Surrogate-model predictions for known or invented materials (not simulated directly)

Compound & Functional & Remark & Work of separation [J m-2] \\
\hline
Zr9S2 (001) [I41/amd] on top of GdTaO4 (001) [P2/c] & ML-r²SCAN+rVV10 & this method failed a lab check & 2.33 \\